Machine-learning estimates, not calculations

crystal; space group; system; theory; charge-conserving binding energy for Ti_Hf(-1) + H_i(-1) → Ti_Hf–H_i(-2) [eV]
HfO2; Pca21; Ti on the Hf sublattice and the H_i defect side by side; surrogate HSE06; 0.03